{"formula": "HfPdAuGa", "sg": "F-43m, cubic", "xc": "ML-DFT (r2SCAN)", "unscreened plasma frequency [eV]": 5.30}
{"formula": "Y₃ScTe₆", "sg": "R-3, rhombohedral", "case": "zirconium-on-scandium substitution, in the growth that favours it most", "xc": "ML-r2SCAN+rVV10 with HSE06 band edges", "remark": "further charges may be stable", "defect formation energy E^f for a mid-gap Fermi level [eV]": 0.13}
{"formula": "WC on GaN(10-10)", "xc": "ML-DFT (r2SCAN)", "energy per unit interface area [J/m2]": 3.34}
{"formula": "B6H16Cl4N2Pb", "sg": "P21/c", "xc": "ML-r2SCAN+rVV10", "average electron effective mass [m0]": 1.07}